# A fitted model's guesses for possibly hypothetical materials

Crystal; Symmetry; System; Theory; Result
tetragonal La2CoPtC; P4/mmm, tetragonal; -; ML-DFT (r2SCAN); rms Fermi velocity 4.57 ×10⁵ m/s
Sc4PdGa3; Pmm2; -; ML-DFT (r2SCAN); resistivity times mean free path 19.7 ×10⁻¹⁶ Ω m²
orthorhombic K5Ba3Ti3PtIO11; Ama2, orthorhombic; -; ML-r²SCAN+rVV10; formation energy with spin-orbit coupling -2.60 eV/atom
monoclinic Fe2Pb3WO9; P2_1, monoclinic; -; ML-r²SCAN shifted to the HSE06 gap; refractive index at 589 nm (along c) 2.52
K2ZnSiGeS7; I-42m; at 300 K; ML-DFT (r2SCAN); lattice thermal diffusivity 0.60 mm²/s
tetragonal MgBeSn2As4; I-4, tetragonal; Sn-site Ti; ML-r²SCAN+rVV10, against HSE06's band edges; defect's deepest level, from the nearer band edge 0.317 eV
tetragonal Ti5NiSn2; I4/mcm, tetragonal; -; ML-DFT (r2SCAN); reflectance (633 nm) 48.9 %
rhombohedral Mg6Ga4Ni5SbAu4; R-3, rhombohedral; -; ML-DFT (r2SCAN); interband ε2 (1.25 eV) 28.7